Machine-learning estimates, not calculations

Task: estimate the ML-estimated r²SCAN+rVV10 result for monoclinic CuAl(10-1) on top of tetragonal Hf2Ge(101).
Answer: work per unit area to separate the interface into two free surfaces 3.2 J/m2

Q: What does ML-estimated r²SCAN+rVV10 give for tetragonal Ni3P(110) on top of α-Al(111)?
A: The work per unit area to separate the interface into two free surfaces is 2.8 J/m2.